Machine-learning estimates, not calculations

At the surrogate HSE06 level, a complex of a vacancy left by a missing La atom and C substituting for O at nearest-neighbour separation in hexagonal La2O3 shows a binding energy (positive if they attract) (C_O(-1) + v_La(-3) → C_O–v_La(-4)) of -0.29 eV.
At the ML-estimated HSE06 level, a complex of a Ti atom occupying a Zr site and Zn on the Zr site in monoclinic ZrO2 shows a binding energy at E_F = the host's own trapped hole's level of 0.09 eV.
According to estimated HSE06, a complex of substitutional aluminum on the magnesium sublattice and phosphorus at an oxygen site in rock-salt MgO (remark: shallow levels aren't counted) has a CBM-referenced depth of ε(+4/+2) of 5.76 eV.
At the ML-HSE06 level, a Sc atom occupying a Ga site next to a V_O vacancy in β-Ga2O3 shows a binding energy (positive if they attract) (Sc_Ga(0) + v_O(0) → Sc_Ga–v_O(0)) of -0.17 eV.
According to ML-estimated HSE06, a S_O substitution next to the zirconium vacancy in HfZrO4 (Pc) (an ordered alloy) (remark: shallow levels aren't counted) has a transition level above valence band (-2/-4) of 3.28 eV.
At the surrogate HSE06 level, a complex of substitutional rhenium on the molybdenum sublattice and interstitial nitrogen in 2H-MoS2 (P63/mmc) shows a binding energy (positive if they attract) (Re_Mo(+1) + N_i(-1) → Re_Mo–N_i(0)) of 0.86 eV.
At the surrogate HSE06 level, a Si_La substitution beside Mn replacing an Al atom in rhombohedral perovskite LaAlO3 shows a pair binding energy (Mn_Al(-2) + Si_La(-1) → Mn_Al–Si_La(-3)) of 0.6 eV.
According to ML-predicted HSE06, a defect pair of phosphorus on a lattice site and interstitial vanadium in Si-I has a binding energy E<sub>b</sub> (P<sub>Si</sub><sup>+1</sup> + vanadium<sub>i</sub><sup>0</sup> + e⁻ -> (P<sub>Si</sub>–vanadium<sub>i</sub>)<sup>0</sup>, energy cost of separating the pair) of 0.51 eV.
According to ML-estimated HSE06, Re on Hf's site next to W on Hf's site in HfO2 (Pca21) (remark: shallow levels aren't counted) has a transition level above valence band (+2/+1) of 3.31 eV.
According to ML-predicted HSE06, Cd on Ga's site next to La on Ga's site in zinc-blende GaAs has a stabilization energy of the pair in Cd_Ga(-1) + La_Ga(0) → Cd_Ga–La_Ga(-1) of -0.02 eV.
At the ML-HSE06 level, an extra Li atom between lattice sites and Be substituting for In side by side in zinc-blende InP (F-43m) shows a binding energy when E_F lies at mid-gap of 0.41 eV.
According to surrogate HSE06, Mg replacing a Ge atom beside substitutional Ag on the Ge sublattice in alpha-quartz GeO2 (P3121) has a charge-conserving binding energy for Ag_Ge(-1) + Mg_Ge(-1) → Ag_Ge–Mg_Ge(-2) of 1.11 eV.
According to ML-estimated HSE06, B on Si's site next to Y on Si's site in sinoite (Si2N2O) (remark: shallow levels aren't counted) has a transition level above valence band (+1/0) of 0.52 eV.
According to ML-estimated HSE06, the complex formed by vanadium at an interstitial site and N at an interstitial site in diamond (C) (remark: shallow levels aren't counted) has a charge-state transition level (+2/+1) referenced to the VBM of 0.63 eV.
According to surrogate HSE06, As on Si's site next to P on O's site in α-quartz SiO2 (remark: shallow levels aren't counted) has a +4/+3 charge-state transition energy above the VBM of 0.02 eV.
According to ML-HSE06, potassium replacing a tin atom next to magnesium replacing a tin atom in litharge-type SnO has a defect-pair binding energy for K_Sn(-1) + Mg_Sn(0) → K_Sn–Mg_Sn(-1) of 0.26 eV.